Approximate values from a learned model (not calculations).

Cs8SnMo6O24 (C2/m) was studied in ML-r²SCAN, where its hydrostatic bulk modulus equals 24 GPa.
Within ML-r²SCAN, Ca₂Ni₂Zn₃ (C2/m) is found to have a hydrostatic bulk modulus of 63 GPa.